Neural-network predictions for real and hypothetical materials (not simulated directly).

ML-DFT-r2SCAN predicts that largely disordered Au3Cu/Al2O3, with 2 interfacial O atoms per nm² (remark: a learned potential made the glass) has an unrelaxed W_sep of 1.7 J/m².
ML-DFT-r2SCAN gives Y5FeRh4H30 (R-3m) an enthalpy of formation of -0.4 eV per atom.
ML-r2SCAN+rVV10 predicts that monoclinic Ta3Se4S2 (C2/m) has a compression modulus of 43 GPa.
ML-DFT-HSE06 gives a Si(B) center in orthorhombic strontium metaborate (Pbcn) (remark: further charges may be stable) a charge-state transition level (+1/0) referenced to the VBM of 4.1 eV.